Properties predicted by machine learning for possibly hypothetical materials (not calculations).

Formula & Symmetry & Functional & Reflectance (650 nm) [%] \\
\hline
LaGdCr4Ge2N2 & P1 & ML-DFT (r2SCAN) & 47 \\
Ba$_{2}$Au$_{3}$V$_{4}$Al & #115 & ML-DFT (r2SCAN) & 51 \\